amorphous Ta32Sb41S27 was studied in ML-r2SCAN with HSE06's shift (remark: a learned potential made the glass; this method failed a lab check), where its predicted Tauc gap equals 1.4 eV.
amorphous 54GeO2·32ZrO2·14HfO2 was studied in ML-r2SCAN with HSE06's shift (remark: a learned potential made the glass; this method failed a lab check), where its predicted Tauc gap equals 5.1 eV.
amorphous 91Ta2O5·9In2O3 was studied in ML-r2SCAN with HSE06's shift (remark: a learned potential made the glass; this method failed a lab check), where its predicted Tauc gap equals 4.6 eV.
Within ML-r2SCAN with HSE06's shift, amorphous Al60Ta40 oxynitride with 90% N (remark: a learned potential made the glass; this method failed a lab check) is found to have a predicted Tauc gap of 3.3 eV.
Within ML-r2SCAN with HSE06's shift, amorphous 43.3SiO2·17Al2O3·31.6HfO2·8.2ZrO2 (remark: a learned potential made the glass; this method failed a lab check) is found to have a predicted Tauc gap of 5.8 eV.
amorphous 36.4Sc2O3·33.1La2O3·30.5TiO2 was studied in ML-r2SCAN with HSE06's shift (remark: a learned potential made the glass; this method failed a lab check), where its predicted Tauc gap equals 4.6 eV.
Within ML-r2SCAN with HSE06's shift, amorphous 65.3Al2O3·34.7TiO2 (remark: a learned potential made the glass; this method failed a lab check) is found to have a predicted Tauc gap of 4.3 eV.
amorphous Hf72Al28 oxide was studied in ML-r2SCAN with HSE06's shift (remark: a learned potential made the glass; this method failed a lab check), where its predicted Tauc gap equals 5.6 eV.
amorphous As40Sn24Ge18Se18 was studied in ML-r2SCAN with HSE06's shift (remark: a learned potential made the glass; this method failed a lab check), where its predicted Tauc gap equals 0.4 eV.
Within ML-r2SCAN with HSE06's shift, amorphous Sn21Ge45As8Te26 (remark: a learned potential made the glass; this method failed a lab check) is found to have a predicted Tauc gap of 0.3 eV.
Within ML-r2SCAN with HSE06's shift, amorphous In17As40Te43 (remark: a learned potential made the glass; this method failed a lab check) is found to have a predicted Tauc gap of 0.7 eV.
amorphous 48.1Ta2O5·29.6SrO·22.2SiO2 was studied in ML-r2SCAN with HSE06's shift (remark: a learned potential made the glass; this method failed a lab check), where its predicted Tauc gap equals 4.9 eV.
amorphous Ge62Sb10S28 was studied in ML-r2SCAN with HSE06's shift (remark: a learned potential made the glass; this method failed a lab check), where its predicted Tauc gap equals 0.4 eV.
Within ML-r2SCAN with HSE06's shift, amorphous 78WO3·22Sc2O3 (remark: a learned potential made the glass; this method failed a lab check) is found to have a predicted Tauc gap of 4.3 eV.
amorphous Ta82Co14Si4 oxide was studied in ML-r2SCAN with HSE06's shift (remark: a learned potential made the glass; this method failed a lab check), where its predicted Tauc gap equals 4.6 eV.
Within ML-r2SCAN with HSE06's shift, amorphous Si16Te22Se62 (remark: a learned potential made the glass; this method failed a lab check) is found to have a predicted Tauc gap of 1.2 eV.
Within ML-r2SCAN with HSE06's shift, amorphous Al78Ba12Sc10 oxynitride with 32% N (remark: a learned potential made the glass; this method failed a lab check) is found to have a predicted Tauc gap of 4.4 eV.
Within ML-r2SCAN with HSE06's shift, amorphous 34.8Al2O3·55.1SiO2·10.1Na2O (remark: a learned potential made the glass; this method failed a lab check) is found to have a predicted Tauc gap of 6.1 eV.
Within ML-r2SCAN with HSE06's shift, amorphous B80Y12Al8 oxide (remark: a learned potential made the glass; this method failed a lab check) is found to have a predicted Tauc gap of 7.1 eV.
Within ML-r2SCAN with HSE06's shift, amorphous 83Ta2O5·9Nb2O5·8B2O3 (remark: a learned potential made the glass; this method failed a lab check) is found to have a predicted Tauc gap of 4.6 eV.
Within ML-r2SCAN with HSE06's shift, amorphous 75HfO2·16.3ZrO2·4.9Lu2O3·3.8Al2O3 (remark: a learned potential made the glass; this method failed a lab check) is found to have a predicted Tauc gap of 5.4 eV.
amorphous Mg61La26Si13 oxide was studied in ML-r2SCAN with HSE06's shift (remark: a learned potential made the glass; this method failed a lab check), where its predicted Tauc gap equals 5.4 eV.
amorphous Sb54Ag46 was studied in ML-r2SCAN with HSE06's shift (remark: a learned potential made the glass; this method failed a lab check), where its predicted Tauc gap equals 0.6 eV.
amorphous 85SiO2·15ZrO2 was studied in ML-r2SCAN with HSE06's shift (remark: a learned potential made the glass; this method failed a lab check), where its predicted Tauc gap equals 6.1 eV.
amorphous 50.4Ga2O3·45.1SiO2·4.5BaO was studied in ML-r2SCAN with HSE06's shift (remark: a learned potential made the glass; this method failed a lab check), where its predicted Tauc gap equals 4.1 eV.
amorphous 39.4Al2O3·33.6BaO·20.4SiO2·6.6Sc2O3 was studied in ML-r2SCAN with HSE06's shift (remark: a learned potential made the glass; this method failed a lab check), where its predicted Tauc gap equals 5.8 eV.
Within ML-r2SCAN with HSE06's shift, amorphous Ge41Te7Se52 (remark: a learned potential made the glass; this method failed a lab check) is found to have a predicted Tauc gap of 1.1 eV.
Within ML-r2SCAN with HSE06's shift, amorphous In25Nb21Se10S44 (remark: a learned potential made the glass; this method failed a lab check) is found to have a predicted Tauc gap of 1.6 eV.
amorphous 85SnO2·15SiO2 was studied in ML-r2SCAN with HSE06's shift (remark: a learned potential made the glass; this method failed a lab check), where its predicted Tauc gap equals 2.5 eV.
amorphous P6Se45S49 was studied in ML-r2SCAN with HSE06's shift (remark: a learned potential made the glass; this method failed a lab check), where its predicted Tauc gap equals 1.9 eV.
amorphous Ge8Si5Sb6Se81 was studied in ML-r2SCAN with HSE06's shift (remark: a learned potential made the glass; this method failed a lab check), where its predicted Tauc gap equals 1.5 eV.
Within ML-r2SCAN with HSE06's shift, amorphous Ti48Te9Se43 (remark: a learned potential made the glass; this method failed a lab check) is found to have a predicted Tauc gap of 2.1 eV.